amorphous La71Ti21Nb8 oxide by ML-r²SCAN with HSE06's shift (remark: a learned potential made the glass; this method failed a lab check) → predicted band gap energy by the Tauc method 4.64 eV